# Estimates from a network trained on simulations for known or invented materials (not first-principles results)

Bi5 Nd1 in P2_1/m by ML-DFT-r2SCAN → bulk modulus −V(∂P/∂V) 39 GPa
Au2 Ni1 Sc1 Zn3 Zr2 in Amm2 by ML-DFT-r2SCAN → bulk modulus −V(∂P/∂V) 129 GPa
Co1 Ni2 Zn3 in Cmmm by ML-DFT-r2SCAN → bulk modulus −V(∂P/∂V) 160 GPa
C8H24As6BiN2KS12 in R-3 by ML-r2SCAN+rVV10 → bulk modulus −V(∂P/∂V) 19 GPa
Al4 Bi1 F30 In4 Li1 in P-1 by ML-r2SCAN+rVV10 → bulk modulus −V(∂P/∂V) 38 GPa
Nb3PtC in Imma by ML-DFT-r2SCAN → bulk modulus −V(∂P/∂V) 236 GPa
Ag2 Co1 Sc8 in C2/m by ML-DFT-r2SCAN → bulk modulus −V(∂P/∂V) 71 GPa
Nb1 Te4 Zr1 in P2/m by ML-DFT-r2SCAN → bulk modulus −V(∂P/∂V) 27 GPa
Al4 Cu3 Ga1 La2 in P-4m2 by ML-DFT-r2SCAN → bulk modulus −V(∂P/∂V) 88 GPa
F24 Fe3 Ge8 Ni1 in P2_1 by ML-r2SCAN+U+rVV10 → bulk modulus −V(∂P/∂V) 20 GPa
K2Hg2SClO3F3 in P-1 by ML-DFT-r2SCAN → bulk modulus −V(∂P/∂V) 25 GPa
As4 Ni2 Sr1 in I4/mmm by ML-DFT-r2SCAN → bulk modulus −V(∂P/∂V) 87 GPa
Ag1 Cu13 Hf2 Nd3 Sr3 in R-3m by ML-DFT-r2SCAN → bulk modulus −V(∂P/∂V) 72 GPa
As2 P18 Si1 Sn6 Sr15 in Pbam by ML-DFT-r2SCAN → bulk modulus −V(∂P/∂V) 48 GPa
Mn1 Se3 Y1 in Pnma by ML-DFT-r2SCAN → bulk modulus −V(∂P/∂V) 67 GPa
Ba20Al6Ga4Si2N3 in I41/amd by ML-DFT-r2SCAN → bulk modulus −V(∂P/∂V) 28 GPa